crystal & space group & theory & lowest bulk plasmon energy [eV] \\
\hline
KNi2Ir & No. 166 & ML-DFT (r2SCAN) & 7.3 \\
CaGa5Ni16Rh2 & Im-3 & ML-DFT (r2SCAN) & 13.4 \\
TiZrIn6 & No. 123 & ML-DFT (r2SCAN) & 12.8 \\
ZrWPd4 & No. 65 & ML-DFT (r2SCAN) & 10.6 \\
Na2Li5Ga4 & No. 166 & ML-DFT (r2SCAN) & 11.2 \\
Y6Co5Os & No. 71 & ML-DFT (r2SCAN) & 12.8 \\
MgLa2Ag & No. 126 & ML-DFT (r2SCAN) & 10.6 \\
CeWAsO & No. 129 & ML-DFT (r2SCAN) & 17.1 \\
Hf2PdH2 & No. 139 & ML-DFT (r2SCAN) & 14.2 \\
Ba3Pt2 & No. 148 & ML-DFT (r2SCAN) & 7.9 \\
Ga8Sn2Bi & C2/m & ML-DFT (r2SCAN) & 13.4 \\
ZrLa4Ga2In & No. 123 & ML-DFT (r2SCAN) & 11.9 \\